Machine-learning estimates for known or invented materials:

ML-r2SCAN+rVV10 gives the (001) surface of CsKIn2Sb8 [P2] a surface energy σ of 0.29 J/m².